Estimated by a model fitted to DFT

At the ML-predicted r2SCAN level, Cl(As) diffusing via V(As) in the -1 charge state in GaAs in F-43m (zinc-blende) shows a hopping barrier for long-range diffusion of 2.71 eV.